According to ML-DD-RSH-CAM, a vacancy on the Sn sublattice (V_Sn) in Pt2SnO6 (P-31m) (remark: further charges may be stable) has a (0/-1) acceptor level above the valence band of 1.55 eV.
According to ML-HSE06, Li substituting for Ca (Li_Ca) in BaCaHgP2 (Cmc21) (remark: further charges may be stable) has a (0/-1) acceptor level above the valence band of 0.00 eV.
According to ML-HSE06, Li on Zn's site in SrZnPF (P4/nmm) (remark: further charges may be stable) has a (0/-1) acceptor level above the valence band of 0.03 eV.
According to ML-r2SCAN+rVV10 with HSE06 band edges, Lu vacancy in Cu2LuGaTe4 (I-42m) (remark: further charges may be stable) has a (0/-1) acceptor level above the valence band of 0.10 eV.